Estimated by a model fitted to DFT

When rhombohedral LaAlO3(10-14) on cubic Cs2SnCl6(110) is calculated with estimated r2SCAN+rVV10, the work of separation is 0.26 J/m^2.